a-Al0.56Ti0.44O1.72 by ML-DFT-r2SCAN (remark: a learned potential made the glass) => low-frequency dielectric constant 16.2
amorphous P27Hf25Ti25Al23 oxide by ML-DFT-r2SCAN (remark: a learned potential made the glass) => low-frequency dielectric constant 11.4
a-GeAlOxNy (Ge:Al = 60:40, O:N = 26:74) by ML-DFT-r2SCAN (remark: a learned potential made the glass) => low-frequency dielectric constant 10.5
a-SiYInOxNy (Si:Y:In = 58:25:17, O:N = 45:55) by ML-DFT-r2SCAN (remark: a learned potential made the glass) => low-frequency dielectric constant 13.1